Surrogate-model predictions

{"compound": "cubic YPd₃ (100)/orthorhombic Bi₂GeO₅ (110) interface", "method": "ML-estimated r²SCAN+rVV10", "remark": "this method failed a lab check: work of separation", "work of separation [J/m²]": 2.3}
{"compound": "B2 TiRe (110)/rhombohedral RbHoSe₂ (101̄4) interface", "method": "ML-estimated r²SCAN+rVV10", "remark": "this method failed a lab check: work of separation", "work of separation [J/m²]": 1.5}
{"compound": "Fddd TiGe2(010) on R-3c InF3(11-20)", "method": "ML-estimated r²SCAN+rVV10", "remark": "this method failed a lab check: work of separation", "work of separation [J/m²]": 1.3}
{"compound": "MAX-phase V₂GaC (0001)/tetragonal WSi₂ (110) interface", "method": "ML-estimated r²SCAN+rVV10", "work of separation [J/m²]": 5.2}
{"compound": "cubic TiC (100)/rock-salt LiF (100) interface", "method": "ML-estimated r²SCAN+rVV10", "remark": "this method failed a lab check: work of separation", "work of separation [J/m²]": 0.4}
{"compound": "Pm-3m ZrRh3(111) on R-3m PtCoO2(0001)", "method": "ML-estimated r²SCAN+rVV10", "work of separation [J/m²]": 6.2}
{"compound": "cubic ScB₁₂ (111)/orthorhombic ThSe₂ (001) interface", "method": "ML-estimated r²SCAN+rVV10", "remark": "this method failed a lab check: work of separation", "work of separation [J/m²]": 1.7}
{"compound": "hexagonal TaSi₂ (101̄1)/cubic V₃Si (100) interface", "method": "ML-estimated r²SCAN+rVV10", "work of separation [J/m²]": 4}